A fitted model's guesses for known or invented materials.

Within ML-r²SCAN+rVV10 with HSE06 band edges, the calcium oxide (100) [Fm-3m]/boron arsenide (110) [F-43m] heterojunction is found to have a valence offset (film less substrate) of -0.33 eV.
Sr6Nb4O15 (space group P-1) was studied in ML-HSE06 hybrid DFT, where its predicted band gap equals 0.55 eV.
Within ML-r2SCAN meta-GGA, the interchange of one Ga atom and one Mg atom in orthorhombic GaMgAg2Br7 (space group Imma) (charge: 0) is found to have an energy to exchange two nearby atoms of 0.64 eV.
Within ML-HSE06 hybrid DFT, the (201) surface of RbLiO (space group Cmce) (from the bulk band edges) is found to have an ionization potential of 3.35 eV.
the interface of Al0.1875Ga0.8125As0.0625Sb0.9375 with zinc telluride (substrate: InP(001)) was studied in ML-HSE06 + SOC (remark: this method failed a lab check), where its electron barrier from the first layer into the second equals 0.42 eV.
Within ML-r²SCAN with HSE06 band edges, scandium monosilicide/β-Ga2O3(010) (remark: this method failed a lab check) is found to have an electron barrier of 0.04 eV.
A (1 0 0)-oriented surface of tetragonal W2Pt3Se4S3 (space group P-421m) was studied in an ML model of the study of adsorption in HSE06 (starting from r²SCAN+rVV10's structures), where its adsorption energy of S by HSE06 equals -0.07 eV.
Sulfur on the fluorine site (S_F) in tetragonal InCa2O3F (space group P4/nmm) (in the growth limit that most favours this defect) was studied in ML-r²SCAN with HSE06 band edges (remark: further charges may be stable), where its formation energy with Fermi level in mid gap equals 1.36 eV.
A copper interstitial (Cu_i) in cubic Sn2Ca6O (space group Fm-3m) was studied in an ML model of the study of a defect (r²SCAN, against HSE06's band edges) (remark: further charges may be stable), where its defect's formation energy in mid-gap, under the growth that favours it equals 1.67 eV.
Within ML-r²SCAN+rVV10 with HSE06 band edges, P-1 Ca2V2O7(001) on Fm-3m Mg2Sn(110) is found to have a valence offset (film less substrate) of -4.39 eV.
melt-quenched amorphous Sn–Ge–Se (13 at.% Sn, 15 at.% Ge and 72 at.% Se) was studied in ML-r2SCAN meta-GGA (remark: a learned potential made the glass), where its static dielectric constant equals 10.3.
Within ML-r²SCAN+rVV10, sodium lutetium sulfide (10-14) [R-3m] with a zinc selenide (110) [F-43m] overlayer, lattice match 2 (remark: this method failed a lab check) is found to have a work of separation of 0.51 J/m².
Im-3m W(110) on F-43m AlSb(100) was studied in ML-r²SCAN+rVV10 with HSE06 band edges (remark: this method failed a lab check), where its electron barrier equals 1.18 eV.
Within ML-r²SCAN+rVV10 with HSE06 band edges, the sodium pentasulfide (110) [Pnma]/germanium(100) [Fd-3m] heterojunction is found to have a valence offset (film less substrate) of -1.53 eV.
melt-quenched amorphous SrTeZnGaOx (Sr:Te:Zn:Ga = 33:31:27:9) was studied in ML-r²SCAN+rVV10 (remark: a learned potential made the glass), where its density equals 5.13 g/cm³.
hexagonal BaRbAs (space group P63/mmc) was studied in ML-GW (G0W0@r²SCAN), where its predicted band gap equals 1.35 eV.
Within ML-r2SCAN meta-GGA, the interchange of one Zn atom and one Ru atom in hexagonal Zn5Ru2 (space group P63/mmc) (charge: 0) is found to have an energy to exchange two nearby atoms of 0.37 eV.
monoclinic Pd10Sb3Se17 (space group Pm) was studied in ML-r²SCAN+rVV10, where its predicted band gap equals 0.00 eV.
Within ML-r²SCAN+rVV10 with HSE06 band edges, P63/mmc Ti(10-10) on P63/m Si3N4(10-10) (remark: this method failed a lab check) is found to have an electron barrier of 3.00 eV.
Within ML-r2SCAN meta-GGA, the (01-12) surface of GaMoO3 (space group R-3) is found to have an ionization potential of 4.70 eV.
Within ML-r²SCAN+rVV10 with HSE06 band edges, selenium on the phosphorus site (Se_P) in triclinic NiCs4P2S8 (space group P-1) (in the growth limit that most favours this defect) (remark: further charges may be stable) is found to have a formation energy with Fermi level in mid gap of 1.70 eV.
the interface of lead metastannate with lanthanum scandate (substrate: BaHf0.5Sn0.5O3(001)) was studied in an ML model of a dielectric-dependent hybrid + SOC (remark: this method failed a lab check), where its electron barrier from the first layer into the second equals 2.56 eV.
Within ML-r2SCAN meta-GGA, Nb4N5 on CdTe(110) is found to have an interface energy of 1.47 J/m².
Within ML-HSE06 hybrid DFT, nickel on the cadmium site (Ni_Cd) in cubic BeCd3S4 (space group P-43m) (remark: further charges may be stable) is found to have a transition level above valence band (0/-1) of 2.23 eV.